Estimated by a model fitted to DFT

{"formula": "NbB2 (10-11) (P6/mmm)/K2O (111) (Fm-3m)", "xc": "ML-predicted r2SCAN+rVV10", "remark": "this method failed a lab check: work of separation", "W_sep [J m-2]": 0.6}
{"formula": "FeP2 (101) (Pnnm)/SrZrO3 (100) (Pm-3m)", "xc": "ML-predicted r2SCAN+rVV10", "W_sep [J m-2]": 1.8}